Estimated by a model fitted to DFT

estimated HSE06 predicts that substitutional zinc on the gallium sublattice next to a zirconium atom occupying a gallium site in In0.5Ga0.5As, with In and Ga in alternate (001) planes (the real alloy is mostly random) has a binding energy (positive if they attract) (Zn_Ga(-1) + Zr_Ga(+1) → Zn_Ga–Zr_Ga(0)) of 0.29 eV.

ML-predicted HSE06 predicts that Ge on Si's site next to a vacancy of Si in diamond cubic Si (Fd-3m) has a binding energy (positive if they attract) (Ge_Si(0) + v_Si(-1) → Ge_Si–v_Si(-1)) of 0.44 eV.

estimated HSE06 predicts that a Se_O substitution paired with a Li_i interstitial in theta-Al2O3 has a binding energy (positive if they attract) (Fermi level at the conduction band's bottom) of 0.74 eV.

ML-HSE06 predicts that Zn substituting for Al next to interstitial N in wurtzite AlN (remark: shallow levels aren't counted) has a -1/-2 level relative to the VBM of 3.51 eV.

ML-predicted HSE06 gives gallium replacing a zinc atom next to a Ta_Zn substitution in zinc-blende ZnSe a binding energy (attraction positive) for Ga_Zn(+1) + Ta_Zn(-1) → Ga_Zn–Ta_Zn(0) of 0.5 eV.

surrogate HSE06 predicts that a complex of the Nb_Si substitutional defect and an empty Si lattice site at nearest-neighbour separation in β-Si3N4 (P63/m) (remark: shallow levels aren't counted) has a transition level for -2/-3 relative to the VBM of 3.13 eV.

ML-estimated r2SCAN gives Li(Si) diffusing via V(Si), q = -2 in SiC (4H) an activation energy for migration of 3.56 eV.

ML-HSE06 gives zinc substituting for tungsten beside a Zn_W substitution in 2H-WSe2 (P63/mmc) a fixed-charge binding energy for Zn_W(-1) + Zn_W(-1) → Zn_W–Zn_W(-2) of 0.64 eV.

ML-HSE06 predicts that a nearest-neighbor pair of a Lu atom occupying a Si site and Ca on the Si site in alpha-quartz SiO2 (P3221) has a binding energy of the 0 complex of 2.3 eV.

ML-predicted r2SCAN gives C migration by the vacancy mechanism in Ga2O3 (C2/m) (β-phase, on O's site, paired with a vacancy of O, charge -2) a migration enthalpy of 3.57 eV.

ML-predicted HSE06 predicts that W on Hf's site next to interstitial Na in monoclinic HfO2 (remark: shallow levels aren't counted) has a -2/-3 ionization level above the VBM of 5.55 eV.

estimated HSE06 gives the Cu_Mo-La_Mo pair in bulk 2H-MoS2 (remark: shallow levels aren't counted) a transition level for -1/-2 relative to the VBM of 0.74 eV.

ML-estimated HSE06 gives a complex of the Ag-on-Ge substitution and a vacancy left by a missing Ge atom at nearest-neighbour separation in diamond-cubic Ge (remark: shallow levels aren't counted) a ε(-1/-2) − E_V of 0.46 eV.

ML-estimated HSE06 predicts that the nearest-neighbour configuration of the Ti_Ga substitutional defect and one P atom in place of a host N atom in wurtzite GaN (P63mc) has a binding energy evaluated at the valence band's top of -0.08 eV.

estimated r2SCAN gives the interstitial I atom [+1] in AlAs (zinc-blende) an activation energy for migration of 1.38 eV.

ML-HSE06 gives migration of interstitial beryllium in BN (F-43m) (zinc-blende, charge +2) a diffusion barrier of 1.73 eV.